Values estimated by a neural network for materials that may not exist

At the ML-r²SCAN level, rhombohedral Zn3Al2Te6 in R3 shows an electron effective mass m* of 0.3 m_0.
According to ML-HSE06 with spin–orbit coupling, the junction between Al0.75Ga0.25As0.5625P0.4375 and Al0.625Ga0.375As0.4375P0.5625 (substrate: GaAs(001)) (remark: this method failed a lab check) has a band offset VBM(Al0.75Ga0.25As0.5625P0.4375) − VBM(Al0.625Ga0.375As0.4375P0.5625) of 0.0 eV.